{"formula": "HfCoZn3", "sg": "P2_1/m, No. 11", "xc": "ML-r2SCAN", "bulk modulus [GPa]": 117}
{"formula": "tantalum pentoxide", "sg": "P-4m2, No. 115", "xc": "ML-r²SCAN+U", "bulk modulus [GPa]": 192}
{"formula": "Ga2Ag2Ge2P2Se5S3", "sg": "Pc", "xc": "ML-r2SCAN", "bulk modulus [GPa]": 31.0}
{"formula": "BaZnBi2Se6", "sg": "P21", "xc": "ML-PBEsol", "bulk modulus [GPa]": 30.4}
{"formula": "Mn2ScWO6", "sg": "P1, No. 1", "xc": "ML-r²SCAN+U", "bulk modulus [GPa]": 167}
{"formula": "Y2Pt9Al16", "sg": "Immm", "xc": "ML-r2SCAN", "bulk modulus [GPa]": 149}
{"formula": "YbMgInAs2S8", "sg": "P-1, No. 2", "xc": "ML-r2SCAN", "bulk modulus [GPa]": 28.0}
{"formula": "AgBS2", "sg": "P-4m2, No. 115", "xc": "ML-r2SCAN", "bulk modulus [GPa]": 94}
{"formula": "ordered Ta0.5Nb0.5B", "sg": "Amm2, No. 38", "xc": "ML-PBEsol", "bulk modulus [GPa]": 293}
{"formula": "CaAuAl", "sg": "Pnma, No. 62", "xc": "ML-r2SCAN", "bulk modulus [GPa]": 73}
{"formula": "La2Y4MgAl6Ag2Bi3", "sg": "Cm, No. 8", "xc": "ML-r2SCAN", "bulk modulus [GPa]": 66}
{"formula": "La3AuN", "sg": "Cmcm, No. 63", "xc": "ML-r2SCAN", "bulk modulus [GPa]": 63}